# Values estimated by a neural network for materials that may not exist (not simulated directly)

Calculations on Sn6Ta6Ca in P6/mmm, No. 191 with ML-r2SCAN yield an elastic constant C12 of 73 GPa. With ML-r2SCAN, we obtain for Pt2Eu2O7 in P-6m2, No. 187 an elastic constant C12 of 135 GPa.